# Properties predicted by machine learning for known or invented materials (not calculations)

compound & symmetry & method & CBM effective mass [m0] \\
\hline
Mo3TeS5 & Cmc2_1, #36 & ML-r2SCAN+rVV10 & 0.94 \\
LiTlPuBr6 & P-31c, #163 & ML-r2SCAN+U & 19.7 \\
Cs4Rb7Sb3Br18Cl6 & P21/c & ML-r2SCAN+rVV10 & 3.3 \\
CeMn2Ge4O12 & P4/nbm, #125 & ML-r2SCAN+U & 31 \\
BaTi6O12 & C2/m, #12 & ML-r2SCAN+U & 6.0 \\
C18H16FNO2 & P-1, #2 & ML-r2SCAN+rVV10 & 7.6 \\
CsTiVP3N8 & P-1, #2 & ML-r2SCAN+rVV10 & 4.0 \\
Rb3SmP2S8 & P2_1, #4 & ML-r2SCAN+rVV10 & 1.05 \\
Rb2BiPuO6 & Fm-3m, #225 & ML-r2SCAN+U & 9.3 \\
AlYF6 & R-3, #148 & ML-r2SCAN+U & 0.71 \\
KUSbO6 & Pnma & ML-r²SCAN & 21.3 \\
Be2(BO3)F & R32 & ML-r²SCAN & 0.62 \\
LaAg16Ga8Al7Se32 & P-4, #81 & ML-r²SCAN & 0.162 \\
Ti5O(AsO4)6 & P-31c, #163 & ML-r2SCAN+rVV10 & 8.6 \\
ZrNbTl3S6 & P31c, #159 & ML-r2SCAN+rVV10 & 1.45 \\
Ba3AgNbSe6 & R-3c, #167 & ML-r2SCAN+rVV10 & 0.84 \\
GeHf2O6 & C2/c, #15 & ML-r²SCAN & 1.17 \\
Sn5(BF4)F9 & P2_1/c, #14 & ML-r2SCAN+rVV10 & 1.79 \\
ordered K0.5Na2.5Sb & I-42m, #121 & ML-r2SCAN+rVV10 & 0.125 \\
Mg2Ga2O5 & P-1, #2 & ML-r²SCAN & 0.34 \\
CaNiF4 & C2/c, #15 & ML-r2SCAN+U & 14.9 \\
Na3CrCoAg3F12 & R-3c, #167 & ML-r²SCAN & 12.0 \\
CoNiAlO4 & P4_1, #76 & ML-r2SCAN+U & 2.72 \\
CaNbF7 & P2_1/m, #11 & ML-r²SCAN & 16.0 \\